Estimates, from a fitted model

ML-estimated stiffness coefficient C11 [GPa]
Mg3AlSb2P is 81
Nb-Mo compound Nb0.32Mo0.68 is 353
Ce23P23Pd54 (Fm-3m) is 163
Mo3Sb5.2Te1.8 is 181
Zr0.9Cr4.8Fe1.2Sn6 is 151
In4Ir7As6 is 236
Gd3Ge2In3Ni is 120
K3In3SbAs3 is 58
Pr-Be-Zn compound PrBeZn is 104
La-Y compound La0.35Y0.65 is 58
Mn1.4Fe1.6Sn is 130
Rb2SeBr6 is 22.1
Au-Hg compound AuHg is 104
magnesium niobium lead oxide Mg0.8Nb0.2PbO3 is 193
Lu3Hf2I9Cl8 is 27.3
Ce-Gd compound Ce0.09Gd0.91 is 62
beryllium arsenide BeAs2 is 117
Al3Ge is 118
Fe2Ge3P8S24 is 67
copper lead bromide Cu2PbBr6 is 31.6
SrNiGeMoC is 211
rubidium strontium fluoride RbSrF3 is 87
Te0.9S0.1 (P3_221) is 31.1
manganese magnesium germanide Mn2.79Mg0.15Ge is 157
Cu7Mo3 (Im-3m) is 259
YIr2B2C is 332
Pd0.8Ni0.2 (Fm-3m) is 227
manganese germanide Mn3.4Ge0.6 is 149
Zn2Ag2NCl3 is 62
HoAl2B2N is 345
MoYMn is 152
Ti-V compound Ti0.39V0.61 is 163